Neural-network predictions for known or invented materials (not calculations):

We ran ML-r2SCAN on tetragonal Ho5Ni2Bi in I4/mcm, #140 and found that its hydrostatic bulk modulus is 63 GPa.